Within ML-r2SCAN+rVV10, RbSn2Bi4SbS10 (#188) is found to have an effective mass of a hole (m*h) of 1.47 m_0. KYW2O8 (#12) was studied in ML-r2SCAN meta-GGA, where its effective mass of a hole (m*h) equals 3.8 m_0. B7C6N7 (R3m) was studied in ML-r2SCAN meta-GGA, where its effective mass of a hole (m*h) equals 0.58 m_0. Within ML-HSE06 with spin-orbit coupling where it matters, averaged at 300 K, BaYBSe4 (P21/m) is found to have an avg. mh* at the HSE06 level of 0.56 m_0. Within ML-r2SCAN meta-GGA, Be3Ge2O7 (#4) is found to have an effective mass of a hole (m*h) of 4.8 m_0. Within ML-r2SCAN meta-GGA, Ba7LiTiH13F8 (#9) is found to have an effective mass of a hole (m*h) of 9.0 m_0. CsAg2Np3O12 (R-3m) was studied in ML-r2SCAN meta-GGA, where its effective mass of a hole (m*h) equals 5.0 m_0. Within ML-r2SCAN+rVV10, Rb2ScGeSe8 (#79) is found to have an effective mass of a hole (m*h) of 2.91 m_0.